CaLu$_{8}$MgS$_{12}$O$_{2}$ in Cm by ML-r2SCAN => electron effective mass m* 0.62 m0
K$_{3}$LaNp$_{2}$Te$_{6}$ in C2/m by ML-r²SCAN+rVV10, without spin-orbit coupling, over all directions => electron effective mass m* 0.49 m0
Sr$_{6}$Th$_{2}$Al$_{5}$H$_{15}$ in R3m by ML-r2SCAN => electron effective mass m* 1.20 m0
CsSe3I4Cl6 in P-1 by ML-r²SCAN+rVV10 => electron effective mass m* 2.54 m0
La$_{2}$Np$_{2}$Cu$_{2}$PbBr$_{16}$ in P$\bar{1}$ by ML-r²SCAN+rVV10 => electron effective mass m* 25.1 m0
Cd$_{4}$BeSe$_{5}$ in I$\bar{4}$ by ML-r²SCAN+rVV10 => electron effective mass m* 0.135 m0
C$_{17}$H$_{12}$N$_{2}$ in C2/m by ML-r²SCAN+rVV10 => electron effective mass m* 4.4 m0
ZrSe$_{3}$ in P2$_{1}$/m by ML-r²SCAN+rVV10 => electron effective mass m* 0.42 m0
Cs$_{2}$Zn$_{3}$RhF$_{12}$ in Pbca by ML-r2SCAN => electron effective mass m* 17.9 m0
Al3Ge2Sb3 in R3m by ML-r2SCAN => electron effective mass m* 0.235 m0
WPtBi in F-43m by ML-r2SCAN => electron effective mass m* 0.29 m0
Na$_{2}$CdGeSe$_{4}$ in I$\bar{4}$2m by ML-HSE06+SOC => electron effective mass m* 0.30 m0
BaTi$_{2}$O$_{4}$ in I4$_{1}$/a by ML-r²SCAN+U => electron effective mass m* 2.33 m0
AlSi$_{3}$N$_{5}$ in P$\bar{1}$ by ML-r2SCAN => electron effective mass m* 0.51 m0
Ag2CuVO4 in I-4 by ML-HSE06 => electron effective mass m* 0.76 m0
CsTlSi$_{2}$F$_{10}$ in P2/m by ML-r2SCAN => electron effective mass m* 1.20 m0
Nb$_{3}$SeBr$_{6}$Cl in P3m1 by ML-r²SCAN+rVV10 => electron effective mass m* 3.1 m0
K$_{2}$Ni(CN)$_{4}$·3H$_{2}$O in P$\bar{1}$ by ML-r²SCAN+rVV10 => electron effective mass m* 3.0 m0
SrBeTe$_{2}$ in I$\bar{4}$2d by ML-r²SCAN+rVV10 => electron effective mass m* 0.51 m0
Ga$_{6}$Ge$_{4}$O$_{15}$ in P3 by ML-r2SCAN => electron effective mass m* 0.63 m0
SrAl$_{12}$O$_{19}$ in I2$_{1}$2$_{1}$2$_{1}$ by ML-r²SCAN+rVV10 => electron effective mass m* 0.44 m0
C$_{14}$H$_{16}$BrNO$_{4}$ in P2$_{1}$ by ML-r²SCAN+rVV10 => electron effective mass m* 8.6 m0
Si$_{5}$As$_{6}$O$_{25}$ in P$\bar{1}$ by ML-r2SCAN => electron effective mass m* 0.59 m0
Ba$_{3}$SrPdO$_{6}$ in R$\bar{3}$c by ML-r2SCAN => electron effective mass m* 5.5 m0
Y$_{2}$ScSbO$_{7}$ in Imma by ML-r2SCAN => electron effective mass m* 0.57 m0
BaCdGa$_{4}$O$_{8}$ in P$\bar{3}$1m by ML-r2SCAN => electron effective mass m* 0.31 m0
BiAs$_{3}$O$_{6}$ in P2$_{1}$2$_{1}$2$_{1}$ by ML-r²SCAN+rVV10 => electron effective mass m* 1.55 m0
ZnTeSeO5 in Cc by ML-r²SCAN+rVV10 => electron effective mass m* 1.41 m0
ordered CaBr$_{1.5}$I$_{0.5}$ in P$\bar{4}$m2 by ML-r²SCAN+rVV10 => electron effective mass m* 0.70 m0
RbKBe$_{2}$Cl$_{6}$ in C2/c by ML-r²SCAN+rVV10 => electron effective mass m* 0.45 m0
C$_{18}$H$_{20}$Pt$_{2}$N$_{8}$ in R3m by ML-r²SCAN+rVV10 => electron effective mass m* 2.8 m0
SrLa$_{2}$F$_{8}$ in C2/m by ML-r2SCAN => electron effective mass m* 17.2 m0